Estimates, from a fitted model

Columns: ML-estimated Debye temperature θ_D [K]; ML-estimated enthalpy of formation from the elements [eV/atom]; ML-estimated highest zone-center phonon frequency [cm-1]
CePt3B0.5Si0.5: 229 -1.0 488
PrNiZn: 230 -0.36 203
Al3LaPt (#107): 338 -0.9 336
MnOs2Si: 391 -0.27 380
Fe2Si3: 704 -0.34 492
Na0.66Al0.98Si1.34Ga0.014: 405 -0.12 468
Ge2Mg3Te6: 184 -0.61 296
V0.09Nb0.91: 266 -0.03 241
Fe2Yb: 272 -0.09 253
Gd3O14Sb3Sr2: 437 -2.8 773
SrTe4Y2: 196 -1.7 177
CsO3Os: 225 -1.5 710
Eu2Hf2O7: 437 -3.7 733
Ti3Al0.37Ga0.63: 453 -0.31 327
NaSn1.9Ga0.1As2: 206 -0.28 238
Ag7As6Mg4: 217 -0.24 253